Approximate values from a learned model for known or invented materials:

## gold (001) coating on Ti-terminated Ti2AlN (0001) (211 MAX structure)
ML-r²SCAN+rVV10 results
remark: this method failed a lab check
work of separation: 4.58 J/m²

## zinc oxide (11-20) (P63mc) on top of strontium oxide (100) (Fm-3m)
ML-r²SCAN+rVV10 with HSE06 band edges results
valence offset (film less substrate): 0.14 eV

## cadmium (0001) coating on calcium molybdate (112) (scheelite structure)
ML-r²SCAN+rVV10 results
remark: this method failed a lab check
work of separation: 0.41 J/m²

## a-Al0.9Ga0.1O1.5/InGaAs2 insulator-semiconductor interface
ML-r²SCAN with hybrid band edges results
remark: a learned potential made the glass; this method failed a lab check
electron barrier: 2.68 eV

## KNa2VO4 (I-42m, tetragonal)
ML-HSE results
predicted band gap: 5.50 eV

## Y2Mo3O12 (Pba2), interstitial H
ML-HSE results
remark: further charges may be stable
transition level above valence band (0/-1): 4.78 eV

## tin diselenide monolayer/zirconium carbide (100) interface
ML-r²SCAN+rVV10 results
unrelaxed work of separation: 0.89 J/m²

## TaGe9 (P21/c), (001) surface
ML-r²SCAN results
surface energy: 0.86 J/m²